Surrogate-model predictions for known or invented materials (not first-principles results).

When H<sub>i</sub> in ZnSiAsP (I2<sub>1</sub>2<sub>1</sub>2<sub>1</sub>, No. 24) (in the growth that favours it most) is calculated with ML-r2SCAN with HSE06 band edges (remark: further charges may be stable), the midgap formation energy is 1.7 eV.